SrBiO2(NO3) in Cm, monoclinic, N_Bi center, in the growth that favours it most / ML-r2SCAN with HSE06 band edges (remark: further charges may be stable) / formation energy with Fermi level at valence band top (charge +2) 1.06 eV
Ba2LaTaO6 in R-3, Ta on La's site, in the growth that favours it most / ML-r2SCAN with HSE06 band edges (remark: further charges may be stable) / formation energy with Fermi level at valence band top (charge +2) -6.79 eV
InGa2Se4 in Cc, monoclinic, In_Ga center, in the growth that favours it most / ML-r2SCAN+rVV10 with HSE06 band edges (remark: further charges may be stable) / formation energy with Fermi level at valence band top (charge +2) 0.17 eV
Ca3Al2P4 in C2/c, monoclinic, vanadium on the Al site, in the growth that favours it most / ML-r2SCAN with HSE06 band edges (remark: further charges may be stable) / formation energy with Fermi level at valence band top (charge +2) 0.19 eV
La2Zr2O7 in C2/m, Rh on Zr's site, in the growth that favours it most / ML-r2SCAN with HSE06 band edges (remark: further charges may be stable) / formation energy with Fermi level at valence band top (charge +2) -0.81 eV
In2S3 in I41/amd, Fe on In's site, in the growth that favours it most / ML-r2SCAN with HSE06 band edges (remark: further charges may be stable) / formation energy with Fermi level at valence band top (charge +2) 0.05 eV
Cd2BP2F in Pnma, orthorhombic, B_P center, in the growth that favours it most / ML-r2SCAN with HSE06 band edges (remark: further charges may be stable) / formation energy with Fermi level at valence band top (charge +2) 3.29 eV
La6HfO8(PO4)2 in C2, monoclinic, La_i center, in the growth that favours it most / ML-r2SCAN with HSE06 band edges (remark: further charges may be stable) / formation energy with Fermi level at valence band top (charge +2) -2.88 eV